Machine-learning estimates, not calculations

{"formula": "cubic BaSnO3(110)/rhombohedral B6P(01-12) interface", "xc": "ML-predicted r²SCAN+rVV10", "work of separation [J/m²]": 2.88}